Estimates for ideal, clean interfaces

Compound & Functional & Remark & Ideal work of separation [J/m2] \\
\hline
hexagonal MoS$_2$(0001) covered by hexagonal Tm(10-11) & estimated r²SCAN+rVV10 & this method failed a lab check: work of separation & 2 \\
P63/mmc Tc(0001) on P6/mmm ScB2(11-20) & estimated r²SCAN+rVV10 & - & 4.72 \\
zircon-type HfSiO$_4$(101) covered by hexagonal ZrB$_2$(10-11) & estimated r²SCAN+rVV10 & this method failed a lab check: work of separation & 1.46 \\
orthorhombic NiGe(001) covered by tetragonal NbAs(101) & estimated r²SCAN+rVV10 & - & 2.39 \\
hexagonal CdS(10-10) covered by rock-salt TbTe(100) & estimated r²SCAN+rVV10 & this method failed a lab check: work of separation & 0.78 \\
SnSe(010) [Cmcm] covered by bcc W(100) & estimated r²SCAN+rVV10 & this method failed a lab check: work of separation & 2.84 \\
C15 HfMo$_2$(110) covered by tetragonal V$_5$Si$_3$(110) & estimated r²SCAN+rVV10 & - & 4.78 \\
cubic Nb$_3$Al$_2$C(110) covered by cubic CoAl(110) & estimated r²SCAN+rVV10 & - & 3.48 \\
P63/mmc Cd(10-11) on Pbca ZnSb(001) & estimated r²SCAN+rVV10 & this method failed a lab check: work of separation & 0.88 \\
orthorhombic Sb$_2$Se$_3$(101) covered by hexagonal Zr$_5$Ge$_3$(10-10) & estimated r²SCAN+rVV10 & this method failed a lab check: work of separation & 2.83 \\
tetragonal MgF$_2$(100) covered by tetragonal BaNb$_7$O$_9$(001) & estimated r²SCAN+rVV10 & this method failed a lab check: work of separation & 0.71 \\
P4/mmm FeNi(001) on R-3m CuRhO2(10-11) & estimated r²SCAN+rVV10 & this method failed a lab check: work of separation & 3.43 \\
cubic KMgF$_3$(110) covered by cubic GaAs(110) & estimated r²SCAN+rVV10 & - & 0.77 \\
tetragonal TiH$_2$(101) covered by tetragonal CuAu(110) & estimated r²SCAN+rVV10 & - & 2.15 \\
cubic TiRu(100) covered by A15 Nb$_3$Te(111) & estimated r²SCAN+rVV10 & - & 4.64 \\
α2-Ti$_3$Al(20-21) covered by hexagonal TaB$_2$(10-11) & estimated r²SCAN+rVV10 & - & 3.88 \\
Be(0001)/MgTiO$_3$(10−14) (ilmenite structure) interface & estimated r²SCAN+rVV10 & this method failed a lab check: a work of adhesion's change between two substrates & 1.07 \\
rhombohedral GaF$_3$(01-12) covered by tetragonal TiSb$_2$(112) & estimated r²SCAN+rVV10 & this method failed a lab check: work of separation & 0.85 \\
tetragonal WO$_3$(001) covered by orthorhombic Rh$_2$O$_3$(100) & estimated r²SCAN+rVV10 & - & 1.06 \\
tetragonal WB(001) covered by cubic NiMnSb(100) & estimated r²SCAN+rVV10 & - & 3.4 \\
orthorhombic KAuO$_2$(010) covered by tetragonal Zr$_3$Te(101) & estimated r²SCAN+rVV10 & this method failed a lab check: work of separation & 1.85 \\
cubic Nb$_3$Pt(100) covered by MAX-phase Ti$_2$AlN(0001) & estimated r²SCAN+rVV10 & - & 5.08 \\
tetragonal CuAu(110) covered by cubic YPd$_3$(110) & estimated r²SCAN+rVV10 & - & 3.08 \\
tetragonal Si$_3$Ge(210) [diamond structure (310)] covered by tetragonal MoSi$_2$(101) & estimated r²SCAN+rVV10 & this method failed a lab check: work of separation & 2.44 \\
V(110)/C-terminated Ti$_3$AlC(001) (antiperovskite structure) interface & estimated r²SCAN+rVV10 & this method has passed no lab check, and failed one on pairs that react & 4.32 \\
Cu3Au(111) on KCl(001) (rock salt structure) & estimated r²SCAN+rVV10 & this method failed a lab check: a work of adhesion's change between two substrates & 0.39 \\
perovskite NdScO$_3$(100) covered by cubic RbCl(110) & estimated r²SCAN+rVV10 & - & 0.55 \\
orthorhombic PtGe$_2$(110) covered by L12 ThRh$_3$(110) & estimated r²SCAN+rVV10 & - & 3.96 \\
cubic YIr$_2$(110) covered by cubic DyH$_2$(110) & estimated r²SCAN+rVV10 & - & 3.03 \\
Ce(111)/Ti-terminated PbTiO$_3$(100) (tetragonal perovskite structure) interface & estimated r²SCAN+rVV10 & this method failed a lab check: a work of adhesion's change between two substrates & 2.44 \\
Rh(111)/NiGe(111) (MnP structure) interface & estimated r²SCAN+rVV10 & this method has passed no lab check, and failed one on pairs that react & 3.91 \\
orthorhombic Ag$_2$BaSnS$_4$(001) covered by monoclinic SrGeO$_3$(10-1) & estimated r²SCAN+rVV10 & - & 0.76 \\